Surrogate-model predictions for materials that may not exist

Compound, Symmetry, Theory, Result
BaTaMo3, P63/mmc, ML-r²SCAN, average sound velocity 2.3 km/s
Mg2ZnNb2O8, C2/c, ML-r²SCAN+U, ΔEf with SOC -2.8 eV/atom
KPTeS6, P312, ML-r²SCAN, non-SOC r2SCAN band gap 1.5 eV
YPd5Zn2, I4/mmm, ML-r²SCAN, interband imaginary permittivity ε″ at 0.75 eV 34